Q: What does ML-r2SCAN give for ScNiSn3SbRh2 (space group P4mm, no. 99)?
A: The E_form is -0.48 eV per atom.

Task: estimate the ML-HSE06 result for the (110) surface of Cu4InGaO7 (space group C2) (from the bulk band edges).
Answer: IP 6.48 eV

Task: estimate the ML-r²SCAN+rVV10 result for Mg3ZnS3O (space group Pbcn, no. 60).
Answer: hole eff. mass 1.42 m0

Task: estimate the ML-r²SCAN+rVV10 result for NaIZrBr6 (space group P-31c).
Answer: hole eff. mass 5.5 m0

Q: What does ML-r²SCAN+rVV10 give for TaN(110)/monolayer WSe2?
A: The unrelaxed interfacial cleavage energy is 1.20 J m⁻².

Task: estimate the ML-r2SCAN result for Ba3RaNa8Si4S16 (space group I222, no. 23).
Answer: hole eff. mass 2.46 m0

Q: What does ML-r2SCAN give for CrTiV2O6 (space group R3, no. 146) (at T = 300 K)?
A: The κ_lat without phonon-isotope scattering is 16.7 W/m-K.

Q: What does ML-r2SCAN give for a (100) slab of EuLu7Be4Se2O14 (space group Fd-3m, no. 227)?
A: The IP is 4.50 eV.

Q: What does ML-r2SCAN give for the (010) surface of Ti4Ag9Hg3Ru12O37 (space group Amm2)?
A: The workfunction is 4.76 eV.

Task: estimate the ML-r²SCAN+rVV10 with HSE06 band edges result for monolayer SnS2 on In(001) (remark: this method failed a lab check).
Answer: barrier height Φ_Bn 0.20 eV

Task: estimate the ML-r2SCAN result for La3Ga3Al2O12 (space group Ia-3d, no. 230).
Answer: predicted bandgap 4.09 eV

Task: estimate the ML-r2SCAN result for Sr3Al2MoO9 (space group P-3m1).
Answer: electron band mass 1.68 m0

Q: What does ML-r2SCAN give for a (0001) slab of InRh4As2 (space group R-3m, no. 166)?
A: The surface energy σ is 1.05 J m⁻².

Task: estimate the ML-r²SCAN+rVV10 result for magnesium chloride (MgCl2) (space group R-3m, no. 166).
Answer: elastic shear modulus 13.3 GPa

Task: estimate the ML-r2SCAN result for Li3NpPu2Se6 (space group C2/m, no. 12).
Answer: ion-clamped dielectric constant (r²SCAN) 7.53

Task: estimate the ML-r2SCAN result for the (01-12) surface of NiTiF6 (space group R-3).
Answer: IP 8.74 eV

Task: estimate the ML-r²SCAN+rVV10 result for amorphous S80Al14Ba6 oxynitride with 44% N (remark: a learned potential made the glass).
Answer: ρ 3.26 g/cm³

Q: What does ML-r²SCAN+rVV10 with HSE06 band edges give for Br on S's site in As2S3 (space group P21/c) (remark: further charges may be stable)?
A: The donor level (0/+1) above E_v is 1.51 eV.

Q: What does ML-r²SCAN+rVV10 give for a (001) slab of ZrCuN2 (space group P4/nmm, no. 129)?
A: The workfunction is 5.11 eV.

Q: What does ML-HSE06 + spin-orbit coupling give for the GaP–GaAs heterointerface, strained to GaAs (110) (remark: this method failed a lab check)?
A: The conduction band discontinuity ΔE_c (positive if higher in the second layer) is -0.11 eV.

Q: What does ML-r²SCAN+rVV10 with HSE06 band edges give for a missing K atom in K3Al2P3 (space group R3, no. 146) (remark: further charges may be stable)?
A: The acceptor level (-1/0) above E_v is 0.33 eV.

Q: What does ML-HSE06 give for H at an interstitial site in rhodium diantimonide (RhSb2) (space group P2_1/c, no. 14) (remark: further charges may be stable)?
A: The donor level (0/+1) above E_v is 0.14 eV.

Q: What does ML-r2SCAN give for Rb2ThO3 (space group C2/m, no. 12)?
A: The electron band mass is 0.52 m0.

Q: What does ML-HSE06 give for Ge2SeTe6 (space group R32, no. 155)?
A: The predicted bandgap is 0.44 eV.